Approximate values from a learned model for known or invented materials (not simulated directly).

- amorphous SiO2/HfO2 with a mixed-oxide dipole layer (75% Li, 25% Zr): ML-r2SCAN (remark: a learned potential made the glass; this method failed a lab check; the HfO2 is largely crystalline) ΔV_T -0.74 V
- amorphous Si55Al24P21 oxide: ML-r2SCAN+rVV10 (remark: a learned potential made the glass) density 2.3 g cm⁻³
- Zr3In/SiGe (001) contact: ML-r2SCAN interface energy E_int -0.5 J/m²
- Ir3Ni gate electrode on a-Al2O3, with 2 O/nm² at the interface: ML-r2SCAN (remark: a learned potential made the glass; this method failed a lab check) effective metal work function 5.3 eV
- Ta2C/c-BN (110) contact: ML-r2SCAN interface energy E_int 3.9 J/m²
- amorphous Si45Al44P11 oxide: ML-r2SCAN with HSE06's shift (remark: a learned potential made the glass; this method failed a lab check) predicted optical band gap (Tauc) 6.6 eV
- Ba2PCl (10-14) (R-3m) grown on CuAlSe2 (110) (I-42d): ML-r2SCAN+rVV10 (remark: this method failed a lab check) work of separation W_sep 0.8 J/m²
- Be3(BH4)3(BO3) (Cmc2_1): ML-HSE06 ε_inf 2.4
- amorphous Nb54Zr46 oxide: ML-r2SCAN+rVV10 (remark: a learned potential made the glass) formation energy per atom (E_form) -3.2 eV/atom
- Tl4GeS4 (Cc), carriers: holes: ML-HSE06 with spin-orbit coupling where it matters, averaged at 300 K, over all directions average effective mass of holes with the HSE06 hybrid functional 1.4 mₑ
- Ag3In gate electrode on a-SiO2: ML-r2SCAN (remark: a learned potential made the glass) unrelaxed work of separation 0.1 J/m²
- NbC (100)–ML MoSe2 interface: ML-r2SCAN+rVV10 with HSE06 band edges (remark: this method failed a lab check) n-SBH 0.3 eV
- TaN (10-10) (P-6m2) grown on GdScO3 (110) (Pnma): ML-r2SCAN+rVV10 (remark: this method failed a lab check) work of separation W_sep 1.6 J/m²
- Se in Ta at 550 K: ML-r2SCAN ΔG_seg at grain boundaries -1.7 eV
- ScAl3Ni4O12 (P2_1/c): ML-r2SCAN+U average linear thermal expansivity at T = 300 K 7 10⁻⁶/K
- RbH (110) (Fm-3m) grown on Al2O3 (0001) (R-3c): ML-r2SCAN+rVV10 (remark: this method failed a lab check) work of separation W_sep 1.7 J/m²
- Li12H9IBr2O9 (P-1): ML-r2SCAN static dielectric constant κ 5.4
- BaSr2Cu9O9 (P-1), O-site vacancy, in the growth that favours it most: ML-r2SCAN with HSE06 band edges (remark: further charges may be stable) ΔH_f (E_F = E_VBM + E_g/2) 1.5 eV
- LaY2HfC8 (I41/amd): ML-r2SCAN bulk modulus 130 GPa
- Pt2TiIr5B2 (211) (P4/mbm): ML-PBEsol γ_surf 2.4 J/m²
- Zn2SeS (I-42d), temperature: 300: ML-r2SCAN+rVV10 Tr(κ_L)/3 of the isotopically pure material at 300 K (BTE, r2SCAN functional) 20 W/(m K)
- Nb3N2 (11-21) (P-62m): an ML model of the study of adsorption in HSE06+D4 (starting from r2SCAN's structures) H adsorption energy (HSE06+D4) -1.3 eV
- Te impurity in HCP Co at T = 500 K: ML-r2SCAN ΔG_seg at grain boundaries -0.8 eV
- MgCdPo2 (R3m), temperature: 300: ML-r2SCAN+rVV10 Tr(κ_L)/3 of the isotopically pure material at 300 K (BTE, r2SCAN functional) 3.0 W/(m K)